Predictions of a model fitted to DFT for materials that may not exist (not calculations):

Ta15Nb5As16 (C2/m) by ML-r2SCAN+rVV10 → modulus of rigidity (G) 94 GPa